# Estimates from a network trained on simulations

ML-r²SCAN+U gives tetragonal BiNiHfO$_6$ (P4$_2$nm) an electron band mass of 2.54 mₑ. ML-r²SCAN+rVV10 predicts that tetragonal LiAgHgI$_4$ (I$\bar{4}$) has an electron band mass of 0.40 mₑ. ML-DFT-r2SCAN gives Sr9As7H21ICl7 (P21/m) an electron band mass of 0.81 mₑ. ML-r²SCAN+rVV10 predicts that triclinic C$_{10}$H$_{14}$MnO$_9$ (P$\bar{1}$) has an electron band mass of 5.7 mₑ. ML-DFT-r2SCAN predicts that monoclinic Nd$_4$PtO$_7$ (C2/m) has an electron band mass of 0.54 mₑ. ML-DFT-r2SCAN gives cubic NaCa$_2$Ag$_3$F$_8$ (I23) an electron band mass of 0.62 mₑ. ML-HSE06 with spin-orbit coupling where it matters, over all directions predicts that monoclinic InTa$_3$S$_9$ (P2$_1$/m) has an electron band mass of 0.52 mₑ. ML-DFT-r2SCAN gives triclinic AcFe$_2$BiCl$_2$O$_6$ (P$\bar{1}$) an electron band mass of 9.8 mₑ. ML-r²SCAN+rVV10 gives Ba2LaAgSe4 (P2/m) an electron band mass of 0.54 mₑ. ML-r²SCAN+rVV10 predicts that triclinic GaP$_3$N$_6$ (P1) has an electron band mass of 0.86 mₑ. ML-r²SCAN+rVV10 gives Cs10Li3Pa3Se8S2O12 (P-1) an electron band mass of 14.5 mₑ. ML-r²SCAN+rVV10 gives monoclinic C$_4$H$_4$ZnN$_6$S$_4$ (C2/c) an electron band mass of 4.5 mₑ. ML-DFT-r2SCAN predicts that Na3BCr2S6 (C2/m) has an electron band mass of 2.61 mₑ. ML-DFT-r2SCAN predicts that monoclinic Na$_4$TcH$_6$ (C2/c) has an electron band mass of 3.0 mₑ. ML-DFT-r2SCAN predicts that orthorhombic MgPO$_2$N (Pmc2$_1$) has an electron band mass of 0.49 mₑ. ML-DFT-r2SCAN gives monoclinic LiMo$_2$SbO$_8$ (C2/c) an electron band mass of 3.5 mₑ. ML-r²SCAN+rVV10 gives K2ScSbN4O7 (P2221) an electron band mass of 4.2 mₑ. ML-r²SCAN+rVV10 gives trigonal Sc$_3$SeBr$_4$Cl$_3$ (P3m1) an electron band mass of 2.62 mₑ. ML-DFT-r2SCAN predicts that the thallium rhodium uranium sulfide Tl₂Rh₂US₆ (C2/m, no. 12) has an electron band mass of 1.05 mₑ. ML-r²SCAN+U predicts that monoclinic Sr$_7$CdMn$_5$Ti$_3$O$_{24}$ (Cm) has an electron band mass of 0.61 mₑ. ML-r²SCAN+rVV10 predicts that triclinic C$_{26}$H$_{24}$As$_6$O$_8$ (P$\bar{1}$) has an electron band mass of 4.5 mₑ. ML-r²SCAN+rVV10 predicts that monoclinic NH$_4$La(C$_2$O$_4$)(PbO$_4$)·H$_2$O (P2$_1$/c) has an electron band mass of 4.4 mₑ. ML-r²SCAN+rVV10 predicts that triclinic C$_{27}$H$_{20}$Br$_2$O$_3$ (P1) has an electron band mass of 8.8 mₑ. ML-DFT-r2SCAN predicts that monoclinic RbHgF$_2$ (Pm) has an electron band mass of 0.88 mₑ. ML-r²SCAN+rVV10 gives monoclinic RhI$_2$Br (C2/m) an electron band mass of 1.18 mₑ. ML-r²SCAN+rVV10 predicts that C16H36N4NiO4P2Cr4 (P-1) has an electron band mass of 20.5 mₑ. ML-r²SCAN+rVV10 predicts that orthorhombic C$_3$H$_{10}$N$_2$SeZn (Pbcm) has an electron band mass of 0.74 mₑ. ML-r²SCAN+rVV10 predicts that CdTc2O8 (Cmmm) has an electron band mass of 2.8 mₑ. ML-DFT-r2SCAN gives monoclinic RbNa$_2$NiO$_2$ (P2/m) an electron band mass of 16.6 mₑ. ML-r²SCAN+rVV10 predicts that monoclinic Ba$_2$SeS (P2$_1$/m) has an electron band mass of 0.46 mₑ. ML-r²SCAN+rVV10 gives monoclinic RbAcI$_4$ (C2/m) an electron band mass of 0.94 mₑ. ML-DFT-r2SCAN gives the radium titanium nitride RaTiN₂ (P4/nmm, no. 129) an electron band mass of 0.36 mₑ.